Rough figures, taken from calculations and perturbed at random

When F on O's site next to N on O's site in HfSiO4 [I41/amd] is calculated with approximate hybrid DFT (HSE06), the transition level ε(3+/2+) measured from the VBM is 0.83 eV.

When Sr on Hf's site next to interstitial Li in monoclinic HfO2 [P21/c] is calculated with approximate hybrid DFT (HSE06) (remark: some electrons of Li_i(-1) may be the host's own), the association energy (energy cost of separating the pair) for Fermi level at the conduction band minimum is 0.13 eV.

We ran approximate hybrid DFT (HSE06) on an O<sub>P</sub>-Sn<sub>In</sub> pair in zincblende indium phosphide [F-43m, no. 216] and found that its association energy (energy cost of separating the pair) for O<sub>P</sub>[0] + Sn<sub>In</sub>[+] + e⁻ ⇌ (O<sub>P</sub>–Sn<sub>In</sub>)[0] is 1.29 eV.

We ran approximate hybrid DFT (HSE06) on Pt on Si's site next to Sn on Si's site in diamond cubic Si [Fd-3m] and found that its association energy (energy cost of separating the pair) for Pt<sub>Si</sub>[+] + Sn<sub>Si</sub>[0] ⇌ (Pt<sub>Si</sub>–Sn<sub>Si</sub>)[+] is 0.35 eV.

When a Mn<sub>Ga</sub>-F<sub>i</sub> pair in alpha-gallium nitride is calculated with approximate hybrid DFT (HSE06) (remark: Mn_Ga–F_i can rearrange into a lower defect), the transition level ε(-/2-) measured from the VBM is 3.53 eV.

When B on Si's site next to Sn on Ge's site in zinc-blende SiGe [F-43m] (an ordered alloy) is calculated with approximate hybrid DFT (HSE06) (remark: B_Si–Sn_Ge(-1) can rearrange into a lower defect; B_Si(-1) can rearrange into a lower defect; Sn_Ge(0) can rearrange into a lower defect), the association energy (energy cost of separating the pair) for Fermi level in the middle of the gap is -0.06 eV.

We ran approximate hybrid DFT (HSE06) on S on O's site next to Zr on Si's site in alpha-quartz SiO2 [P3221] and found that its association energy (energy cost of separating the pair) for S<sub>O</sub>[0] + Zr<sub>Si</sub>[-] ⇌ (S<sub>O</sub>–Zr<sub>Si</sub>)[-] is 0.42 eV.

When a B<sub>C</sub>-O<sub>i</sub> pair in 4H-silicon carbide is calculated with approximate hybrid DFT (HSE06), the transition level ε(2+/+) measured down from the CBM is 2.87 eV.

When a V<sub>O</sub>-V<sub>O</sub> pair in rhombohedral perovskite LAO is calculated with approximate hybrid DFT (HSE06), the association energy (energy cost of separating the pair) for neutral pair from neutral constituents is -0.3 eV.

When Ga<sub>i</sub> migration in yttrium oxyfluoride [R-3m, no. 166] (rhombohedral, singly positive) is calculated with approximate hybrid DFT (HSE06), the migration barrier in the (0 0 1) plane is 1.85 eV.

When P migration by the interstitial mechanism in In2O3 [Ia-3] (bixbyite, charge +5) is calculated with approximate hybrid DFT (HSE06) (remark: r2SCAN's barrier changed by -0.57 eV from the smaller supercell to the larger, so it may not be converged in the cell's size), the E<sub>m</sub> (3D) is 2.2 eV.

When Br migration by the interstitial mechanism in WSe2 [P63/mmc] (bulk 2H, charge +1) is calculated with approximate DFT (r2SCAN), the migration barrier in the (0 0 1) plane is 0.08 eV.

When an Al<sub>Zr</sub>-Ti<sub>Hf</sub> pair in ordered Hf<sub>0.5</sub>Zr<sub>0.5</sub>O<sub>2</sub> [Pc, no. 7] (ordered alloy phase) is calculated with approximate hybrid DFT (HSE06), the transition level ε(0/-) measured from the VBM is 0.82 eV.

We ran approximate hybrid DFT (HSE06) on Si migration by the vacancy mechanism in TiO2 [P42/mnm] (rutile, on Ti's site, paired with a vacancy of Ti, charge -4) and found that its E<sub>m</sub> (3D) is 1.52 eV.

We ran approximate hybrid DFT (HSE06) on an Al<sub>Zn</sub>-Sn<sub>In</sub> pair in IGZO [P2/m, no. 10] (ordered alloy phase) and found that its association energy (energy cost of separating the pair) for neutral pair from neutral constituents is -0.24 eV.

We ran approximate hybrid DFT (HSE06) on a C<sub>Ge</sub>-F<sub>i</sub> pair in germanium-I and found that its transition level ε(+/-) measured from the VBM is 0.16 eV.